Properties predicted by machine learning for real and hypothetical materials:

We ran ML-r²SCAN+rVV10 on tetragonal Cu2AsTe4(110) surface (space group P-42m) and found that its E_surf is 0.35 J/m^2.
We ran an ML model of a learned potential on Al0.64Si0.36O1.2N0.32 glass and found that its mass density (ρ) is 2.80 g/cc.
We ran an ML model of a dielectric-dependent hybrid + spin-orbit coupling on the β-Al0.25In0.5Ga1.25O3/β-Al1.25In0.25Ga0.5O3 heterojunction, pseudomorphic on β-Al0.5Ga1.5O3(010) (remark: this method failed a lab check) and found that its band offset CBM(β-Al1.25In0.25Ga0.5O3) − CBM(β-Al0.25In0.5Ga1.25O3) is 1.12 eV.
When LaZr/a-Al2O3 is calculated with ML-r2SCAN meta-GGA (remark: a learned potential made the glass; this method failed a lab check), the effective work function of the metal on the dielectric is 3.43 eV.
When SrGa4S7 (space group Pmn21) is calculated with ML-r²SCAN+rVV10, quasi-harmonic to first order, the average linear CTE at 300 K (r2SCAN) is 12.1 ppm/°C.
When trigonal Os2Cr2V8Tl5Ho3(10-12) surface (space group P3m1) is calculated with ML-RPBE, the ΔE_Cl (RPBE) is -2.30 eV.
We ran an ML model of the study of adsorption in HSE06+D4 (starting from r²SCAN's structures) on the (10-11) surface of Sc2UO6 (space group P-31m) and found that its H adsorption energy (HSE06+D4) is -0.84 eV.
When a Ni (111)/AlF3 (01−12) (rhombohedral trifluoride structure) stack is calculated with ML-r²SCAN+rVV10 (remark: this method failed a lab check), the interfacial cleavage energy is 0.44 J/m^2.
We ran ML-r²SCAN+rVV10 on tetragonal Ru5Hg3Y6Pr4 (space group P4/nbm) and found that its enthalpy of formation is -0.42 eV atom⁻¹.
When a V_Zn center in monoclinic Fe2ZnF8 (space group P2_1/c) (in the growth environment that most promotes this defect) is calculated with ML-r²SCAN with HSE06 band edges (remark: further charges may be stable), the formation energy with the Fermi level at midgap is 1.76 eV.
When Hf6MnGe2 (space group P-62m) is calculated with ML-r2SCAN meta-GGA, the enthalpy of formation is -0.43 eV atom⁻¹.
When a neutral V_Ho center in tetragonal Au2HoSi2 (space group P4/nmm) (in the holmium-rich limit) is calculated with ML-r2SCAN meta-GGA, the energy of formation is 3.58 eV.
We ran ML-r²SCAN+rVV10 on LaBi (100) [Fm-3m] on a Dy (10-10) [P6_3/mmc] substrate (remark: this method failed a lab check) and found that its work of separation (WoS) is 1.56 J/m^2.
We ran ML-r²SCAN+rVV10 on a neutral V_Cd center in orthorhombic CdAs (space group Pbca) (in the cadmium-rich limit) and found that its energy of formation is 1.35 eV.
When the NaxAg1−xTaO3 (x = 0.5)/Sr0.5Pb0.5Hf0.75Ge0.25O3 heterojunction, pseudomorphic on BaSn0.5Ti0.5O3(001) is calculated with an ML model of a dielectric-dependent hybrid + spin-orbit coupling (remark: this method failed a lab check), the band offset CBM(Sr0.5Pb0.5Hf0.75Ge0.25O3) − CBM(Na0.5Ag0.5TaO3) is 1.23 eV.
When a Ca_Cs center in monoclinic CsYSeO3Cl2 (space group P2_1/c) (in the growth environment that most promotes this defect) is calculated with ML-r²SCAN with HSE06 band edges (remark: further charges may be stable), the formation energy with the Fermi level at midgap is 1.83 eV.
We ran ML-r2SCAN meta-GGA on orthorhombic Ru2VP (space group Cmcm) and found that its plasma frequency ωp is 2.57 eV.
We ran ML-r²SCAN+rVV10 with HSE06 band edges on 1L-InSe contacted by Re (0001) (remark: this method failed a lab check) and found that its Schottky barrier height for electrons is 0.68 eV.
We ran ML-r²SCAN+rVV10 on Ba3Ga2Sb4 (space group P-43n) and found that its mh is 0.47 m_0.
We ran ML-r2SCAN meta-GGA on orthorhombic GaTi2Si(111) surface (space group Amm2) and found that its E_surf is 1.69 J/m^2.
When rhombohedral Mg17Ca2(0001) surface (space group R-3m) is calculated with ML-r²SCAN+rVV10, the E_surf is 0.78 J/m^2.
When orthorhombic Y4Rb2TeO10 (space group Cmcm) is calculated with ML-r2SCAN meta-GGA, the mean κ_lat at 300 K with no phonon–isotope scattering (r2SCAN phonon BTE) is 3.9 W m-1 K-1.
We ran ML-r²SCAN+rVV10 on monoclinic C28H32CdO9 (space group C2) and found that its predicted electronic band gap is 3.66 eV.
We ran ML-HSE06 hybrid DFT on an O_As center in tetragonal MgBaAsF (space group P4/nmm) (remark: further charges may be stable) and found that its acceptor ionization energy (0/-) is 2.21 eV.
We ran ML-r2SCAN meta-GGA on PdBi2 on GaN(10-10) and found that its interface energy E_int is 1.67 J/m^2.
When rhombohedral V3Ti4N8 (space group R-3m) is calculated with ML-r2SCAN meta-GGA, the enthalpy of formation is -1.55 eV atom⁻¹.
We ran ML-r2SCAN meta-GGA on GdIn13TeSe20 (space group P1) and found that its conduction-band effective mass is 0.177 m_0.
When non-crystalline Fe49Co21B20Ta10 is calculated with ML-r2SCAN meta-GGA (remark: a learned potential made the glass; the modulus is about 15% above a fully relaxed glass's), the modulus of elasticity is 179 GPa.
We ran ML-HSE06 + spin-orbit coupling on In0.4375Ga0.5625As0.625P0.375/AlP on AlP(110) (remark: this method failed a lab check) and found that its band offset VBM(In0.4375Ga0.5625As0.625P0.375) − VBM(AlP) is 1.32 eV.
We ran ML-r2SCAN meta-GGA on InGaZn2 (space group P-3m1) and found that its enthalpy of formation is 0.08 eV atom⁻¹.
We ran ML-r²SCAN+rVV10 with HSE06 band edges on a LaTe (100) [Fm-3m] contact to Zn2SnO4 (001) [Imma] [spinel (100)] (remark: this method failed a lab check) and found that its Schottky barrier height for electrons is -0.28 eV.
When triclinic RbSr2O4N5·2H2O (space group P1) is calculated with ML-r²SCAN+rVV10, the conduction-band effective mass is 7.8 m_0.